Surrogate-model predictions

At the estimated hybrid DFT (HSE06) level, the Te–Se complex (TeS–SeS) in 2H-MoS<sub>2</sub> (space group P6<sub>3</sub>/mmc) shows a pairing energy (energy cost of separating the pair) for Se<sub>S</sub><sup>×</sup> + Te<sub>S</sub><sup>×</sup> -> (Se<sub>S</sub>-Te<sub>S</sub>)<sup>×</sup> of -0.11 eV.
At the surrogate hybrid DFT (HSE06) level, the Te–I complex (TeSi–ISi) in 4H-SiC (space group P6<sub>3</sub>mc) shows a pairing energy (energy cost of separating the pair) for I<sub>Si</sub><sup>•</sup> + Te<sub>Si</sub><sup>••</sup> -> (I<sub>Si</sub>-Te<sub>Si</sub>)<sup>•••</sup> of -0.61 eV.
According to ML-estimated DFT (r2SCAN), Zn-vacancy-assisted migration of Zn-site Fe in zincblende ZnTe (space group F-43m) (+1 charge state) has a migration barrier of 1.56 eV.
At the ML-predicted hybrid DFT (HSE06) level, diffusion of interstitial C in wurtzite BeO (space group P6<sub>3</sub>mc) (+2 charge state) shows a migration barrier of 1.95 eV.